Compound & Symmetry & Method & Remark & Result \\
\hline
Sn$_{0.125}$Ge$_{0.875}$/In$_{0.25}$Al$_{0.75}$As$_{0.375}$P$_{0.625}$ heterojunction, pseudomorphic on Ge(001) & - & ML-HSE06 + SOC & this method failed a lab check & electron barrier from the first layer into the second 0.0 eV \\
Pm-3m ScAl3(100) on Cmce P(010) & - & ML-r2SCAN+rVV10 with HSE06 band edges & this method failed a lab check & electron barrier 0.2 eV \\
Mg$_3$Ru$_2$O$_8$ & #20 & ML-r2SCAN+U & without LO-TO splitting & top optical phonon 768 cm⁻¹ \\
SrFeRh$_4$ & #216 & ML-r2SCAN meta-GGA & - & energy of formation -0.1 eV per atom \\